{"compound": "SrPuMnSi2P2Rh3", "space_group": "#156", "method": "ML-r2SCAN", "predicted energy gap [eV]": 0.00}